These calculated values have been blurred a little, so none is exact

- ZnGaInO4 (P2/m), complex formed by a substitutional lithium impurity at the zinc site and an indium vacancy (Li_{Zn}–V_{In}), ordered alloy phase: approximate HSE06 (remark: Li_Zn–v_In(-4) may not be converged; Li_Zn–v_In can rearrange into a lower defect) binding energy (positive if they attract) (Fermi level at the conduction band's bottom) -1.3 eV
- wurtzite AlN (P63mc), Hf on Al's site next to interstitial N: approximate HSE06 transition level above valence band (0/-2) 4.51 eV
- sinoite (Si2N2O), complex formed by a substitutional aluminum impurity at the silicon site and a substitutional phosphorus impurity at the silicon site (Al_{Si}–P_{Si}): approximate HSE06 binding energy (positive if they attract) (Al_Si(-1) + P_Si(-1) → Al_Si–P_Si(-2)) -0.09 eV
- zinc-blende CdTe (F-43m), P on Te's site: approximate HSE06 (remark: the host may rearrange around P_Te(+1)) transition level above valence band (+1/-1) 0.31 eV
- GaSb, interstitial platinum (Pt_{i}) diffusion, q = 0: approximate HSE06 migration barrier (in all three dimensions) 0.39 eV
- alpha-quartz SiO2 (P3221), Ga on Si's site next to Zr on Si's site: approximate HSE06 binding energy (positive if they attract) (between neutral defects) 0.61 eV
- bixbyite In2O3 (Ia-3), complex formed by a substitutional magnesium impurity at the indium site and a substitutional titanium impurity at the indium site (Mg_{In}–Ti_{In}): approximate HSE06 (remark: the host may rearrange around Mg_In–Ti_In(+2)) transition level above valence band (+2/+1) 0.11 eV
- diamond (C), complex formed by aluminum at a substitutional site and a native carbon interstitial (Al_{C}–C_{i}): approximate HSE06 (remark: the host may rearrange around Al_C–C_i(-3)) binding energy (positive if they attract) (Al_C(-1) + C_i(-2) → Al_C–C_i(-3)) 1.94 eV
- hexagonal La2O3 (P-3m1), Si on La's site next to interstitial O: approximate HSE06 binding energy (positive if they attract) (Si_La(+1) + O_i(0) → Si_La–O_i(+1)) -0.14 eV
- 4H-SiC (P6_3mc), complex formed by a substitutional scandium impurity at the silicon site and a carbon vacancy (Sc_{Si}–V_{C}): approximate HSE06 binding energy (positive if they attract) (Sc_Si(-1) + v_C(+2) → Sc_Si–v_C(+1)) 2.5 eV
- 2H-WS2 (P6_3/mmc), complex formed by a substitutional molybdenum impurity at the tungsten site and a substitutional nitrogen impurity at the sulfur site (Mo_{W}–N_{S}): approximate HSE06 binding energy (positive if they attract) (between neutral defects) -0.02 eV
- rhombohedral TaLiO3 (R3c), interstitial silver (Ag_{i}) diffusion, q = +1: approximate r2SCAN migration barrier (in all three dimensions) 2.06 eV
- monoclinic HfO2, complex formed by a substitutional lutetium impurity at the hafnium site and a substitutional magnesium impurity at the hafnium site (Lu_{Hf}–Mg_{Hf}): approximate HSE06 (remark: the host may rearrange around Lu_Hf–Mg_Hf(0)) binding energy (positive if they attract) (between neutral defects) 0.66 eV
- HfZrO4 (Pc), Mg on Hf's site next to Y on Hf's site, an ordered alloy: approximate HSE06 (remark: Mg_Hf–Y_Hf can rearrange into a lower defect; the host may rearrange around Mg_Hf(0)) binding energy (positive if they attract) (between neutral defects) 1.13 eV
- monoclinic ZrO2, complex formed by a substitutional gallium impurity at the zirconium site and a substitutional nitrogen impurity at the oxygen site (Ga_{Zr}–N_{O}): approximate HSE06 binding energy (positive if they attract) (between neutral defects) 2.54 eV
- corundum Al2O3 (R-3c), interstitial lithium (Li_{i}) diffusion, q = +1: approximate r2SCAN migration barrier (within the (0 0 1) plane) 2.79 eV
- Al, migration of the Mg_{Al}–V_{Al} pair: approximate r2SCAN migration barrier (in all three dimensions) 0.45 eV
- ZnO, complex formed by a substitutional silver impurity at the zinc site and a substitutional silicon impurity at the zinc site (Ag_{Zn}–Si_{Zn}): approximate HSE06 binding energy (positive if they attract) (Fermi level at mid-gap) 1 eV
- beta-Ga2O3, complex formed by a substitutional carbon impurity at the oxygen site and the lithium interstitial (C_{O}–Li_{i}): approximate HSE06 (remark: C_O–Li_i(+5) may not be converged; the host may rearrange around C_O–Li_i(+4); the host may rearrange around C_O–Li_i(+5)) transition level above valence band (+5/+4) 1.53 eV
- tetragonal TiSrO3 (I4/mcm), complex formed by a substitutional fluorine impurity at the oxygen site and a substitutional scandium impurity at the titanium site (F_{O}–Sc_{Ti}): approximate HSE06 (remark: sensitive to the host's soft mode; the perfect host can distort, which the reference lacks) binding energy (positive if they attract) (between neutral defects) 2.9 eV
- rock-salt TaC (Fm-3m), migration of the Cu_{Ta}–V_{Ta} pair: approximate r2SCAN migration barrier (in all three dimensions) 3.6 eV
- zircon-type HfSiO4, complex formed by a substitutional lanthanum impurity at the hafnium site and an oxygen vacancy (La_{Hf}–V_{O}): approximate HSE06 binding energy (positive if they attract) (La_Hf(-1) + v_O(+2) → La_Hf–v_O(+1)) 1.35 eV
- rutile SnO2 (P4_2/mnm), complex formed by a substitutional gallium impurity at the tin site and a substitutional zinc impurity at the tin site (Ga_{Sn}–Zn_{Sn}): approximate HSE06 (remark: the host may rearrange around Ga_Sn–Zn_Sn(-1)) transition level above valence band (-1/-2) 2.16 eV
- bulk 2H-WSe2 (P6_3/mmc), interstitial arsenic (As_{i}) diffusion, q = 0, unpaired electrons: 1: approximate r2SCAN migration barrier (within the (0 0 1) plane) 0.66 eV